Surrogate-model predictions

crystal, system, functional, E_bind (energy cost of separating the pair) for Fermi energy at mid-gap [eV]
alpha-quartz SiO2, magnesium-on-silicon substitution next to vanadium at an interstitial site, ML-estimated DFT-HSE06, 3.14